Formula & Space group & Method & Result \\
\hline
P21/m ZrS3(001) on P-3m1 AgScSe2(10-10) & - & ML-r²SCAN+rVV10 with HSE06 band edges & valence offset (film less substrate) -1.0 eV \\
Ra$_2$MgWO$_6$ & Cc, no. 9 & ML-HSE & estimated band gap 4.4 eV \\